At the ML-DFT (r2SCAN) level, monoclinic IrGe<sub>2</sub> (C2/m) shows a heat of formation of -0.2 eV atom⁻¹.

According to ML-r2SCAN+rVV10, cubic Pt<sub>3</sub>BaBi<sub>4</sub> (P-43m) has a bulk modulus K of 77 GPa.

According to ML-DFT (r2SCAN), the (010) surface of C13H16O (Cc) has a VBM depth below vacuum of 5.0 eV.

According to ML-r2SCAN+rVV10 with HSE06 band edges, the NdN(100)/CuGaSe<sub>2</sub>(101) heterojunction (remark: 4f levels left out) has a barrier height for holes going from the film to the substrate of 0.5 eV.